compound	space group	method	result
Mo(N₃)₆	P-3	ML-r2SCAN+rVV10	atomic volume 13.9 Å^3/atom
Sr2Pd6AuSb	Imm2	ML-DFT (r2SCAN)	DOS at the Fermi level 0.345 per eV per atom